## glassy tellurium zirconium silicon oxide (Zr/(Te+Zr+Si) = 0.23, Si/(Te+Zr+Si) = 0.14)
ML-r²SCAN+rVV10 results
remark: a learned potential made the glass
per-atom formation energy: -1.9 eV/atom

## amorphous Si36Sb15Te49
ML-r²SCAN+rVV10 results
remark: a learned potential made the glass
per-atom formation energy: 0.1 eV/atom

## glassy ZrTiLaOx (Zr:Ti:La = 59:36:5)
ML-r²SCAN+rVV10 results
remark: a learned potential made the glass
per-atom formation energy: -3.6 eV/atom

## glassy silicon calcium zirconium oxide (Ca/(Si+Ca+Zr) = 0.12, Zr/(Si+Ca+Zr) = 0.1)
ML-r²SCAN+rVV10 results
remark: a learned potential made the glass
per-atom formation energy: -3.1 eV/atom

## glassy Si-Zr-O-N (cation ratio Si:Zr = 76:24, N/(N+O) = 0.3)
ML-r²SCAN+rVV10 results
remark: a learned potential made the glass
per-atom formation energy: -2.5 eV/atom

## amorphous Sn13S28Te28Se31
ML-r²SCAN+rVV10 results
remark: a learned potential made the glass
per-atom formation energy: 0.0 eV/atom

## glassy Mg-Hf-O-N (cation ratio Mg:Hf = 92:8, N/(N+O) = 0.5)
ML-r²SCAN+rVV10 results
remark: a learned potential made the glass
per-atom formation energy: -1.8 eV/atom

## amorphous Hf67B25Al8 oxynitride with 59% N
ML-r²SCAN+rVV10 results
remark: a learned potential made the glass
per-atom formation energy: -2.3 eV/atom

## glassy Ti–W–Co–N (33 at.% Ti, 29 at.% W, 20 at.% Co and 18 at.% N)
ML-DFT (r2SCAN) results
remark: a learned potential made the glass
per-atom formation energy: -0.3 eV/atom

## glassy Sn-Ga-In-O (cation ratio Sn:Ga:In = 55:31:14)
ML-r²SCAN+rVV10 results
remark: a learned potential made the glass
per-atom formation energy: -1.8 eV/atom

## glassy SiB (atomic ratio Si:B = 92:8, ρ = 2.233 g/cm³)
ML-r²SCAN+rVV10 results
remark: a learned potential made the glass
per-atom formation energy: 0.3 eV/atom

## amorphous Zn61S30Ga9 oxide
ML-r²SCAN+rVV10 results
remark: a learned potential made the glass
per-atom formation energy: -1.8 eV/atom

## glassy W–Mo–N (70 at.% W, 13 at.% Mo and 17 at.% N)
ML-DFT (r2SCAN) results
remark: a learned potential made the glass
per-atom formation energy: 0.2 eV/atom

## glassy Ge–Se–S (31 at.% Ge, 56 at.% Se and 13 at.% S)
ML-r²SCAN+rVV10 results
remark: a learned potential made the glass
per-atom formation energy: -0.2 eV/atom

## glassy W–Ge–Sb (13 at.% W, 58 at.% Ge and 29 at.% Sb)
ML-r²SCAN+rVV10 results
remark: a learned potential made the glass
per-atom formation energy: 0.2 eV/atom

## glassy Si-Al-O-N (cation ratio Si:Al = 81:19, N/(N+O) = 0.07)
ML-r²SCAN+rVV10 results
remark: a learned potential made the glass
per-atom formation energy: -2.8 eV/atom